Output of a DFT surrogate for real and hypothetical materials

| Crystal | Space group | Functional | Plasma energy ħω_p [eV] |
|---|---|---|---|
| orthorhombic NiRh4 | Fddd | ML-DFT (r2SCAN) | 5.6 |
| cubic AuNiGa2CrMn2 | F-43m | ML-DFT (r2SCAN) | 4.8 |
| tetragonal TiZr2Si2 | P4/mbm | ML-DFT (r2SCAN) | 2.3 |
| Sc5CSe2 | Pbam | ML-DFT (r2SCAN) | 2.0 |